Estimates for ideal, clean interfaces

ML-r2SCAN+rVV10 gives a Ti6Ge5(110) [Ibam]/TaSi2(10-11) [P6422] stack a separation work of 3.36 J/m^2.
ML-r2SCAN+rVV10 gives a Pt2Ge(11-21) [P-62m]/Ag(111) [Fm-3m] stack a separation work of 2.4 J/m^2.